Estimated by a model fitted to DFT

## corundum aluminum oxide, Br–vacancy pair moving on the O sublattice, charge state -1
ML-DFT (r2SCAN) results
migration barrier: 5.12 eV

## 4H-silicon carbide, Mn–vacancy pair moving on the C sublattice, charge state -1
ML-estimated DFT (r2SCAN) results
migration barrier: 4.4 eV